Surrogate-model predictions

According to ML-predicted HSE06, a complex of a substitutional platinum atom and nitrogen in an interstitial position in Si has a binding energy (positive = bound) for Pt_Si⁰ + Nᵢ⁺ ⇌ (Pt_Si-Nᵢ)⁺ of 1.31 eV.
According to ML-HSE06, a complex of a carbon dopant on an aluminum site and chlorine in an interstitial position in α-Al₂O₃ in R3̄c has a binding energy (positive = bound) for C_Al²⁻ + Clᵢ⁻ ⇌ (C_Al-Clᵢ)³⁻ of 2.19 eV.
According to ML-predicted HSE06, a complex of a silicon dopant on a hafnium site and potassium in an interstitial position in monoclinic HfO₂ has a binding energy (positive = bound) for Si_Hf⁻ + Kᵢ⁺ ⇌ (Si_Hf-Kᵢ)⁰ of 1.07 eV.
According to surrogate HSE06, F on O's site next to Zr on Ga's site in beta-Ga2O3 in C2/m has a binding energy (positive = bound) for neutral pair from neutral constituents of -0.62 eV.